This document contains no calculations or measurements, only machine-learned estimates of what each named method would give. Some random noise has been added.

The estimated HSE06 result for the binding energy Eb for neutral pair from neutral constituents (positive if bound) of nitrogen on the arsenic site next to an interstitial gold atom (N(As)–Au(i)) in AlAs is 0.34 eV.
According to estimated HSE06, the association energy for neutral pair from neutral constituents (> 0 is attractive) for a pair made of a Ge substitutional on Ga and a missing As atom (Ge_Ga–V_As) in zinc-blende GaAs equals 0.81 eV.
Modelling a complex of one vacancy and four Sb on adjoining lattice sites in diamond-cubic germanium after capturing the tantalum interstitial with estimated HSE06, one finds that the trap binding energy (last interstitial only, all species neutral, positive if trapped) is 1.4 eV.
Estimated r2SCAN puts the interface segregation energy (lowest-energy interface site minus semiconductor bulk site) for substitutional arsenic on the Ge site at the interface that Ge(110) forms with TaC (remark: an idealized interface) at about -1.50 eV.
The segregation energy (minimum dopant energy over interface sites minus its energy within the semiconductor) that estimated r2SCAN assigns to an interstitial boron atom at the interface of Al (fcc) on Si(110) (remark: an idealized interface) is -3.4 eV.
For the Pt-Sb pair (Pt$_{Ge}$–Sb$_{Si}$) in zinc-blende SiGe (ordered alloy phase), the E$_b$ for neutral pair from neutral constituents (> 0 is attractive) at the estimated HSE06 level of theory is 1.20 eV.
The table lists the estimated HSE06 complex binding energy (positive if bound) for neutral defects for the (F_{i}–Cu_{i}) defect complex in elemental silicon-I as 0.57 eV.
In estimated r2SCAN, the bulk-to-interface segregation energy associated with LaZn on Si(100) with an interstitial manganese atom at the interface (remark: an idealized interface) is -1.52 eV.
For the 1NN complex of a single hafnium atom replacing Te with a vacancy left by a missing Te atom in monolayer MoTe2, we find the estimated HSE06 neutral complex binding energy to be 0.57 eV.
In estimated HSE06, the binding energy (positive if they attract) (between neutral defects) associated with a pair made of Br replacing O and an interstitial Cl atom in zircon-type hafnium orthosilicate is about 4.5 eV.
According to estimated HSE06, the pairwise binding energy for the arsenic-on-Se substitution and one nitrogen atom in place of a host Se atom in adjacent positions in the monolayer MoSe2 lattice (remark: all defects neutral) equals about 1.0 eV.
For a system consisting of a film of CuAu(101) on Ru-terminated RuSi(111) (caesium chloride type) with a sheet density of 8.8e14 sulfur atoms per cm² at the interface (remark: this method has passed no lab check, and failed one on pairs that react), the estimated r2SCAN+rVV10 work of separation is 0.9 J m-2.
